Estimates from a network trained on simulations for materials that may not exist (not first-principles results).

GaSb (F-43m, cubic), Ti_Ga | ML-r2SCAN+rVV10 with HSE06 band edges (remark: further charges may be stable) | (0/+) CTL above the VBM: 0.11 eV
Sr3ScRhO6 (R-3c), Ce on Sr's site | ML-r2SCAN with HSE06 band edges (remark: further charges may be stable) | (0/+) CTL above the VBM: 3.02 eV
In6TeO12 (R-3, rhombohedral), Sn_In | ML-r2SCAN with HSE06 band edges (remark: further charges may be stable) | (0/+) CTL above the VBM: 2.86 eV
SnCdCu2S4 (I-42m, tetragonal), Zr_Cu | ML-hybrid DFT (HSE06) (remark: further charges may be stable) | (0/+) CTL above the VBM: 1.04 eV
Zn2TeS (Cm, monoclinic), Al_Zn | ML-hybrid DFT (HSE06) (remark: further charges may be stable) | (0/+) CTL above the VBM: 2.10 eV
ZnBiPO (P4/nmm, tetragonal), Cl_O | ML-hybrid DFT (HSE06) (remark: further charges may be stable) | (0/+) CTL above the VBM: 0.60 eV
GeC (P63mc), B on C's site | ML-hybrid DFT (HSE06) (remark: further charges may be stable) | (0/+) CTL above the VBM: 0.07 eV
Al4Ge2SeO (I-4, tetragonal), Va_Ge | ML-hybrid DFT (HSE06) (remark: further charges may be stable) | (0/+) CTL above the VBM: 0.59 eV
TiZnO3 (R3c, rhombohedral), H_i | ML-r2SCAN with HSE06 band edges (remark: further charges may be stable) | (0/+) CTL above the VBM: 3.82 eV
Mg2HgTe3 (P61), Al on Mg's site | ML-r2SCAN+rVV10 with HSE06 band edges (remark: further charges may be stable) | (0/+) CTL above the VBM: 1.91 eV
Li2CN2 (I4/mmm, tetragonal), vanadium-for-Li substitution | ML-r2SCAN with HSE06 band edges (remark: further charges may be stable) | (0/+) CTL above the VBM: 3.39 eV
ScPoF (Pnnm, orthorhombic), Va_F | ML-hybrid DFT (HSE06) (remark: further charges may be stable) | (0/+) CTL above the VBM: 0.79 eV
WLa2O6 (P2_12_12_1, orthorhombic), Zr_La | ML-hybrid DFT (HSE06) (remark: further charges may be stable) | (0/+) CTL above the VBM: 3.86 eV
CuSO4 (I4_1/a, tetragonal), Mg_Cu | ML-r2SCAN with HSE06 band edges (remark: further charges may be stable) | (0/+) CTL above the VBM: 2.34 eV
orthorhombic Ru2Si3, vanadium-for-Si substitution | ML-hybrid DFT (HSE06) (remark: further charges may be stable) | (0/+) CTL above the VBM: 0.21 eV
CuSe₇SiTb₃ (P6₃), Cu-site Er | ML-DD-RSH-CAM (remark: further charges may be stable; 4f levels left out) | (0/+) CTL above the VBM: 2.32 eV
MgCu2SiTeSe3 (Cm, monoclinic), Co_Mg | ML-r2SCAN with HSE06 band edges (remark: further charges may be stable) | (0/+) CTL above the VBM: 0.01 eV
Rb2In2BiHSe5I2 (Cm), I vacancy | ML-r2SCAN+rVV10 with HSE06 band edges (remark: further charges may be stable) | (0/+) CTL above the VBM: 1.86 eV
TiPbO3 (P4mm, tetragonal), Nb_Ti | ML-r2SCAN with HSE06 band edges (remark: further charges may be stable) | (0/+) CTL above the VBM: 2.63 eV
In3LiP2Te2 (P-4m2, tetragonal), H_i | ML-hybrid DFT (HSE06) (remark: further charges may be stable) | (0/+) CTL above the VBM: 1.16 eV
GaCdON (Pca2_1, orthorhombic), Gd_O | ML-hybrid DFT (HSE06) (remark: further charges may be stable; 4f levels left out) | (0/+) CTL above the VBM: 1.47 eV
CuLa3TeS7 (P6_3, hexagonal), Va_Cu | ML-DD-RSH-CAM (remark: further charges may be stable) | (0/+) CTL above the VBM: 0.32 eV
Bi3ScO6 (Cmcm, orthorhombic), Va_O | ML-hybrid DFT (HSE06) (remark: further charges may be stable) | (0/+) CTL above the VBM: 2.31 eV